Predictions of a model fitted to DFT (not first-principles results)

ML-HSE06 with spin–orbit coupling predicts that the MgS/Zn0.1875Mg0.8125S0.3125Se0.4375Te0.25 heterojunction grown on InP(001) (remark: this method failed a lab check) has a valence-band edge of MgS above that of Zn0.1875Mg0.8125S0.3125Se0.4375Te0.25 of -1.3 eV.